Estimates for ideal, clean interfaces

crystal	method	remark	ideal work of separation [J/m^2]
WSi2(001) [I4/mmm] grown on HfO2(110) [Fm-3m]	ML-predicted r2SCAN+rVV10	this method failed a lab check: work of separation	1.8
SrMg2N2(0001) [P-3m1] grown on Nd2O2Se(0001) [P-3m1]	ML-predicted r2SCAN+rVV10	-	0.9
YbPd(111) [Pm-3m] grown on PtGe2(110) [Pnnm]	ML-predicted r2SCAN+rVV10	-	2.8
P6/mmm ThIr5(10-10) on Fm-3m Ca(100)	ML-predicted r2SCAN+rVV10	-	3.2